Surrogate-model predictions

tetragonal ZrSiS (001) on orthorhombic Bi2SiO5 (100) / ML-estimated r2SCAN+rVV10 (remark: this method failed a lab check: work of separation) / work of interfacial separation 0.64 J/m²
Fm-3m ThP(100) on Pnma Sb2S3(100) / ML-estimated r2SCAN+rVV10 (remark: this method failed a lab check: work of separation) / work of interfacial separation 0.98 J/m²
hexagonal Nd (0001) on cubic MgPd (111) / ML-estimated r2SCAN+rVV10 / work of interfacial separation 2.66 J/m²
α-Ta (110) on trigonal CaMg2Sb2 (0001) / ML-estimated r2SCAN+rVV10 (remark: this method failed a lab check: work of separation) / work of interfacial separation 1.62 J/m²
Ba (110)/Mo2N (100) (anti-anatase type) stack / ML-estimated r2SCAN+rVV10 (remark: this method has passed no lab check, and failed one on pairs that react) / work of separation (WoS) 1.69 J/m²
CsCl-type ThTe (110) on cubic V3Sb (110) / ML-estimated r2SCAN+rVV10 / work of interfacial separation 3.1 J/m²
pyrite-type PdSb2 (100) on α-Th (100) / ML-estimated r2SCAN+rVV10 / work of interfacial separation 2.37 J/m²
orthorhombic LaRh (111) on fcc Cu (100) / ML-estimated r2SCAN+rVV10 / work of interfacial separation 2.46 J/m²
P6422 TaSi2(0001) on Pm-3m ScPt3(111) / ML-estimated r2SCAN+rVV10 / work of interfacial separation 4.44 J/m²
hexagonal Mg (10-11) on trigonal Tm2O2S (01-11) / ML-estimated r2SCAN+rVV10 (remark: this method failed a lab check: work of separation) / work of interfacial separation 1.31 J/m²
Fm-3m ThGe(100) on Pm-3m ThRh3(100) / ML-estimated r2SCAN+rVV10 / work of interfacial separation 5.28 J/m²
fluorite-type DyH2 (110) on α-BiNbO4 (010) / ML-estimated r2SCAN+rVV10 (remark: this method failed a lab check: work of separation) / work of interfacial separation 1.66 J/m²
pyrite-type PdSb2 (110) on rhombohedral RbLaSe2 (10-14) / ML-estimated r2SCAN+rVV10 (remark: this method failed a lab check: work of separation) / work of interfacial separation 0.7 J/m²
tetragonal Nb5Se4 (100) on cubic Nb3Al2C (100) / ML-estimated r2SCAN+rVV10 / work of interfacial separation 1.39 J/m²
TiSi2 (021) [Cmcm] on cubic NiAl (110) / ML-estimated r2SCAN+rVV10 / work of interfacial separation 2.57 J/m²
cubic ZrRu (100) on hexagonal SrAg5 (11-21) / ML-estimated r2SCAN+rVV10 / work of interfacial separation 2.67 J/m²
Ni (111)/Ti-ended Ti2AlC (0001) (211 MAX type) stack / ML-estimated r2SCAN+rVV10 (remark: this method has passed no lab check, and failed one on pairs that react) / work of separation (WoS) 5.27 J/m²
P63/mmc Ti(10-10) on R-3m RbTbS2(10-14) / ML-estimated r2SCAN+rVV10 (remark: this method failed a lab check: work of separation) / work of interfacial separation 1.76 J/m²
D03 LaMg3 (111) on cubic RbCaF3 (110) / ML-estimated r2SCAN+rVV10 (remark: this method failed a lab check: work of separation) / work of interfacial separation 0.73 J/m²
B2 VTc (100) on hcp Lu (10-10) / ML-estimated r2SCAN+rVV10 / work of interfacial separation 4.47 J/m²
Cmcm YSi(010) on P4/mbm Nb3B2(111) / ML-estimated r2SCAN+rVV10 / work of interfacial separation 3.07 J/m²
P63/mmc Sr(10-10) on P-3m1 CaCd2Sb2(01-11) / ML-estimated r2SCAN+rVV10 (remark: this method failed a lab check: work of separation) / work of interfacial separation 1.43 J/m²
tetragonal CoGa3 (111) on rhombohedral Ga2O3 (0001) / ML-estimated r2SCAN+rVV10 (remark: this method failed a lab check: work of separation) / work of interfacial separation 1.72 J/m²
cubic V3Sn (100) on defect chalcopyrite ZnIn2Se4 (001) / ML-estimated r2SCAN+rVV10 (remark: this method failed a lab check: work of separation) / work of interfacial separation 2.33 J/m²
I4/mmm Y2BiO2(001) on P-3m1 CaI2(0001) / ML-estimated r2SCAN+rVV10 (remark: this method failed a lab check: work of separation) / work of interfacial separation 0.26 J/m²
fcc Cu (100) on cubic ScNiSb (110) / ML-estimated r2SCAN+rVV10 (remark: this method failed a lab check: work of separation) / work of interfacial separation 2.38 J/m²
P6/mmm TaB2(10-11) on C2/c Cu6Sn5(001) / ML-estimated r2SCAN+rVV10 / work of interfacial separation 2.05 J/m²
rutile RuO2 (110) on β-W (100) / ML-estimated r2SCAN+rVV10 / work of interfacial separation 4.32 J/m²
rhombohedral RbSmO2 (0001) on cubic Cs2GeF6 (111) / ML-estimated r2SCAN+rVV10 / work of interfacial separation 0.31 J/m²
Pnnm Pd2B(010) on Cmce KO(110) / ML-estimated r2SCAN+rVV10 (remark: this method failed a lab check: work of separation) / work of interfacial separation 1.21 J/m²
monoclinic Ag2SiS3 (10-1) on antifluorite Li2O (111) / ML-estimated r2SCAN+rVV10 / work of interfacial separation 0.33 J/m²
tetragonal Ta3B2 (100) on rutile RuO2 (110) / ML-estimated r2SCAN+rVV10 / work of interfacial separation 4.96 J/m²